However they are worded, all statements below give machine-learned estimates of the named method's results, not calculations or measurements. Some random noise has been added.

Evaluating the Eb (neutral defects, positive means attraction) for the complex formed by the cobalt interstitial and the silver interstitial (Co_i–Ag_i) in diamond cubic silicon with estimated HSE06 gives 0.88 eV.
The table lists the estimated r2SCAN segregation energy (final minus initial energy as the dopant leaves the semiconductor interior for the best interface site) for an interstitial Ti atom at the buried interface of Y5Ge3 (Mn5Si3 type)-covered Si(100) (remark: an idealized interface) as about -1.46 eV.
If estimated r2SCAN is used for an interface between Ca5Ge3 (relaxed from COD 1525750) and Si(100) containing substitutional Bi (remark: an idealized interface), the resulting minimum segregation energy (interface minus semiconductor interior, at the most favourable site) is -1.5 eV.
Estimated HSE06 | the (Ruᵢ–Agᵢ) defect complex in silicon-I | association energy (> 0 is attractive) for neutral pair from neutral constituents | 0.4 eV
The estimated HSE06 value of the incremental binding energy (separate cluster and interstitial minus the combined complex, all neutral) for an extra vanadium atom between lattice sites attached to a vacancy with three C on neighbouring lattice sites in Si-I is 3.8 eV.
Method: estimated r2SCAN; property: dopant segregation energy; structure: an interstitial Mn atom sitting between the Er5Si3 film and the Si(111) surface (remark: an idealized interface); value: -1.57 eV.
For a layer of Fe(110) on a substrate of PdCoO2(01-12) with 1.3e15 atoms/cm² of O sandwiched between them (remark: not checked against measurements), we find the estimated r2SCAN relaxed film-substrate work of separation to be 0.6 J m⁻².
For a system consisting of the complex formed by a P dopant on a C site and a Sn dopant on a Si site in 4H-SiC, the estimated HSE06 binding energy Eb (neutral pair from neutral constituents, positive if bound) is about 0.8 eV.
If estimated HSE06 is used for the sodium-cadmium pair (Naᵢ–Cd_In) in zinc-blende indium phosphide (F4̄3m), the resulting binding energy (positive if they attract) (between neutral defects) is 1.50 eV.
Q: What is the estimated r2SCAN interfacial segregation energy (energy at the preferred interface site, taking the semiconductor interior as zero) for substitutional In on the Si site at an interface site in the LaSi2/SiGe(100) stack (remark: an idealized interface)? A: -1.2 eV.
This section concerns the first-neighbour pair formed by Te on the S sublattice and an adsorbed Sc atom in 1L WS2, whose binding energy (separated minus paired, all defects neutral) in estimated HSE06 is about 1.0 eV.
Checked the estimated r2SCAN interfacial dopant segregation energy for P occupying one Si site at the boundary between SiGe(110) and a film of Ta (remark: an idealized interface) and got -1.2 eV.
The predicted binding energy (positive if they attract) (between neutral defects) for As on O's site next to Cd on Zn's site in wurtzite ZnO (P63mc), using estimated HSE06, is -0.2 eV.
